compound & symmetry & theory & remark & result \\
\hline
Cu$_2$MgBaS$_4$ & I-42m & ML-r2SCAN meta-GGA & without LO-TO splitting & highest-frequency Γ mode without LO–TO splitting 377 cm^-1 \\
a-Si$_{0.8}$Be$_{0.2}$O$_{1.54}$N$_{0.17}$ gate dielectric on GaN & - & ML-r2SCAN with hybrid band edges & a learned potential made the glass; this method failed a lab check & conduction band offset ΔE$_c$ (positive if lower in the semiconductor) 3.9 eV \\
KNaCoSO$_4$F$_3$ & P-1 & ML-r2SCAN+U & - & ΔE$_f$ -2.1 eV/atom \\
MgAl$_5$O$_9$(100) slab & Cc & ML-r2SCAN+U & - & specific surface energy 1.5 J/m^2 \\
amorphous silicon aluminum oxynitride (Al/(Si+Al) = 0.45, N/(N+O) = 0.38) & - & ML-r2SCAN meta-GGA & a learned potential made the glass & E$_{form}$ -2.2 eV/atom \\
Im-3m Ra(100) on P63/mmc MnAs(10-10) & - & ML-r2SCAN+rVV10 & this method failed a lab check & W$_{sep}$ 1.6 J/m^2 \\
Mg$_{24}$Ag$_{15}$Bi$_3$AsAu$_5$ & P-4m2 & ML-r2SCAN, quasi-harmonic to first order & - & direction-averaged linear expansion coefficient α$_L$(300 K) computed with the r2SCAN functional 20 ppm/°C \\
tetragonal ErFe₂Si₂ (erbium iron silicide) & #139 & ML-r2SCAN meta-GGA & - & intraband plasma frequency 4.1 eV \\